formula	theory	remark	result
monoclinic As2S3(010) with a cubic ZnS(110) overlayer	ML-r2SCAN+rVV10 with HSE06 band edges	-	barrier height for holes going from ZnS to As2S3 -0.1 eV
rhombohedral NaHF2(01-12) with a tetragonal InGaAs2(100) [zincblende (110)] overlayer	ML-r2SCAN+rVV10 with HSE06 band edges	-	barrier height for holes going from InGaAs2 to NaHF2 6.0 eV
orthorhombic Ba3GeO(010) with an orthorhombic RuAl2(111) overlayer	ML-r2SCAN+rVV10 with HSE06 band edges	-	barrier height for holes going from RuAl2 to Ba3GeO 0.4 eV
TiO2(112) [I41/amd] with an orthorhombic Ge2ON2(010) overlayer, lattice match 2	ML-r2SCAN+rVV10 with HSE06 band edges	-	barrier height for holes going from Ge2ON2 to TiO2 0.6 eV
tetragonal CuAlS2(110) with a cubic BeS(110) overlayer	ML-r2SCAN+rVV10 with HSE06 band edges	-	barrier height for holes going from BeS to CuAlS2 -1.1 eV
trigonal BeF2(10-11) with a rhombohedral ZnPdF6(01-12) overlayer	ML-r2SCAN+rVV10 with HSE06 band edges	-	barrier height for holes going from ZnPdF6 to BeF2 1.2 eV
monoclinic MnPS3(001) with a trigonal MgBr2(0001) overlayer	ML-r2SCAN+rVV10 with HSE06 band edges	-	barrier height for holes going from MgBr2 to MnPS3 -1.2 eV
tetragonal AgLaOS(001) with a tetragonal AlGaAs2(100) [zincblende (110)] overlayer, lattice match 2	ML-r2SCAN+rVV10 with HSE06 band edges	-	barrier height for holes going from AlGaAs2 to AgLaOS 0.1 eV
cubic CsF(100) with an orthorhombic La2TiO5(100) overlayer	ML-r2SCAN+rVV10 with HSE06 band edges	-	barrier height for holes going from La2TiO5 to CsF 2.3 eV
cubic Gd2Ti2O7(100) with a tetragonal HgCdTe2(100) [zincblende (110)] overlayer	ML-r2SCAN+rVV10 with HSE06 band edges	4f levels left out	barrier height for holes going from HgCdTe2 to Gd2Ti2O7 2.6 eV
rhombohedral In2O3(01-12) with an orthorhombic RuAl2(111) overlayer, lattice match 2	ML-r2SCAN+rVV10 with HSE06 band edges	-	barrier height for holes going from RuAl2 to In2O3 3.6 eV
tetragonal AgTaF6(102) with a hexagonal AlN(10-10) overlayer	ML-r2SCAN+rVV10 with HSE06 band edges	-	barrier height for holes going from AlN to AgTaF6 0.8 eV
tetragonal CuGaS2(101) with a tetragonal Cu2CdGeSe4(103) overlayer	ML-r2SCAN+rVV10 with HSE06 band edges	-	barrier height for holes going from Cu2CdGeSe4 to CuGaS2 0.3 eV
cubic AlAs(110) with a cubic Ca3BiN(110) overlayer	ML-r2SCAN+rVV10 with HSE06 band edges	-	barrier height for holes going from Ca3BiN to AlAs 1.9 eV
orthorhombic BaPdS2(010) with an orthorhombic CaTiO3(010) overlayer, lattice match 2	ML-r2SCAN+rVV10 with HSE06 band edges	-	barrier height for holes going from CaTiO3 to BaPdS2 -2.3 eV
monoclinic CaAl4O7(11-1) with a monoclinic HfO2(10-1) overlayer	ML-r2SCAN+rVV10 with HSE06 band edges	-	barrier height for holes going from HfO2 to CaAl4O7 0.0 eV